# Approximate values from a learned model for materials that may not exist (not first-principles results)

When Ba₄N₂IBr in R3̄m, #166 is calculated with ML-r2SCAN+rVV10, the hole mass is 2.07 m0.